Machine-learning estimates, not calculations

Within surrogate HSE06, a single Hf vacancy as a nearest neighbour of the V_Hf defect in monoclinic HfO2 in P21/c is found to have a binding energy at E_F = the host's own trapped hole's level of -0.17 eV.